Rough figures, taken from calculations and perturbed at random

Within approximate HSE06, the first-neighbour pair formed by a single Si vacancy and the N vacancy in β-Si3N4 (P63/m) (remark: v_N–v_Si(-4) may not be converged; at or just beyond a band edge in HSE06) is found to have a distance of the -3/-4 level below the conduction band of -0.75 eV.

Within approximate HSE06, a nearest-neighbor pair of a Be_Si substitution and substitutional B on the C sublattice in 4H-SiC (P63mc) (remark: B_C–Be_Si can rearrange into a lower defect) is found to have an energy of the -1/-2 transition below the conduction band bottom of 0.9 eV.

Within approximate HSE06, the C_Si-V_O complex in alpha-quartz SiO2 (P3221) (remark: C_Si–v_O(0) may not be converged; C_Si–v_O(0) has rearranged away from the named sites) is found to have an energy of the 0/-1 transition below the conduction band bottom of 0.78 eV.

Substitutional S on the O sublattice in β-Ga2O3 was studied in approximate HSE06 (remark: S_O(+4) may not be converged; the host may rearrange around S_O(+4)), where its E_C − ε(+4/+2) equals 3.55 eV.

The nearest-neighbour configuration of Hf at a site normally held by Al and one H atom in an interstitial position in α-Al2O3 was studied in approximate HSE06, where its -1/-2 level below the conduction band minimum equals -0.2 eV.

The S-on-C substitution next to Si at a site normally held by C in diamond was studied in approximate HSE06, where its distance of the +2/+1 level below the conduction band equals 2.92 eV.

Within approximate HSE06, a vacant aluminum site beside carbon substituting for nitrogen in w-AlN (remark: C_N–v_Al(-4) may not be converged; C_N–v_Al can rearrange into a lower defect) is found to have a CBM-referenced depth of ε(-3/-4) of 1.26 eV.